Neural-network predictions for real and hypothetical materials (not first-principles results):

ML-r2SCAN run on AgPd₆Nb (P4/mmm, tetragonal) finished: G = 64 GPa
ML-r2SCAN run on Co₁₅Re₅Pr₁₂ (P6̄2m, hexagonal) finished: G = 29.8 GPa
ML-r2SCAN run on Pb₂Na₂O₃ (I2₁3, cubic) finished: G = 17.5 GPa
ML-r2SCAN run on RhYB₂O₆ (C2/c, monoclinic) finished: G = 95 GPa
ML-r2SCAN run on Sr3PdRuO6 (R-3c) finished: G = 55 GPa
ML-r2SCAN run on Y₄S₃ (Pm3̄m, cubic) finished: G = 41.5 GPa
ML-r2SCAN run on GaVO₄ (gallium vanadate) (I4̄, tetragonal) finished: G = 9.4 GPa
ML-r2SCAN run on MgOSi₃ (P2₁3, cubic) finished: G = 46.6 GPa
ML-r2SCAN run on Mo₉Zn₆V₁₅Zr₁₆ (Imm2, orthorhombic) finished: G = 45.4 GPa
ML-r2SCAN run on Ir₂NiCu₂Zn₂Ti (I4̄m2, tetragonal) finished: G = 67 GPa
ML-r2SCAN+rVV10 run on Rh₄GeGa (Pmc2₁, orthorhombic) finished: G = 79 GPa
ML-r2SCAN run on PbNd₂LiO₆ (P2₁/c, monoclinic) finished: G = 43.3 GPa